These calculated values have been blurred a little, so none is exact.

The approximate r2SCAN data give the minimum energy found with respect to the nearest pair for charge +1 and defect–defect distance 3.75 Å for the (Al(Zr)–Vac(O)) defect complex in baddeleyite (ZrO2) as 0.77 eV.
If approximate r2SCAN is used for the (Ga(Hf)–N(O)) defect complex in monoclinic HfZrO4 (Pc, ordered alloy phase), the resulting minimum energy found with respect to the nearest pair for charge -2 and defect–defect distance 4.09 Å is 0.08 eV.
Our approximate r2SCAN estimate of the minimum energy found with respect to the nearest pair for charge 0 and defect–defect distance 3.85 Å for B on Si's site next to P on Si's site in diamond cubic Si (Fd-3m) is -0.13 eV.
The approximate r2SCAN data give the minimum energy found with respect to the nearest pair for charge -2 and defect–defect distance 3.23 Å for the (B(Si)–C(N)) defect complex in orthorhombic Si2N2O (Cmc21) (remark: B_Si–C_N can rearrange into a lower defect) as about -0.31 eV.
Approximate r2SCAN | the (F(O)–Vac(O)) defect complex in cubic Sc2O3 (Ia-3) | minimum energy found with respect to the nearest pair for charge +3 and defect–defect distance 4.34 Å | about -0.18 eV
The approximate r2SCAN result for the minimum energy found with respect to the nearest pair for charge 0 and defect–defect distance 4.77 Å of the (Mg(Hf)–Vac(O)) defect complex in m-HfO2 is 1.12 eV.
